# Machine-learning estimates for real and hypothetical materials (not first-principles results)

[ML-r2SCAN meta-GGA] KTaSi2O7 [P4bm], (112) surface: ionization potential = 6.04 eV
[ML-r2SCAN meta-GGA] Zn4HfN4 [P-1]: hole effective mass mp* = 1.40 mₑ
[ML-r2SCAN meta-GGA] (10-14) Ba2PCl surface [R-3m]: ionization potential = 3.16 eV
[ML-r2SCAN+rVV10 with HSE06 band edges] ZrGe2(021) [Cmcm] deposited on CdS(110) [F-43m] (remark: this method failed a lab check): n-SBH = 0.07 eV
[ML-r2SCAN meta-GGA] Ho2Rh3Ge5 [Ibam] (remark: 4f levels left out): predicted VBM–CBM gap = 0.00 eV
[ML-r2SCAN meta-GGA] BaB2S3O13 [Pnma]: B0 = 39.2 GPa
[ML-r2SCAN, without spin-orbit coupling, averaged at 300 K, over all directions] Li3CaVGe9N15 [R-3]: avg. mh* = 8.6 mₑ
[ML-r2SCANh] Na2Ga2GeS6 [Fdd2]: ε_inf = 4.11
[ML-r2SCAN+rVV10 with HSE06 band edges] MoP(0001) [P-6m2] deposited on Sb2Te2Se(0001) [R-3m] (remark: this method failed a lab check): n-SBH = -0.28 eV
[ML-r2SCAN meta-GGA] Sb/AlN(000-1) Schottky junction: interfacial energy per unit area (γ_int) = 1.94 J m-2
[ML-r2SCAN meta-GGA] Na2C3O3N3H [Cmcm]: predicted VBM–CBM gap = 4.81 eV
[ML-r2SCAN+rVV10] Be4HgTeS3O [R3m]: effective mass of electrons = 0.35 mₑ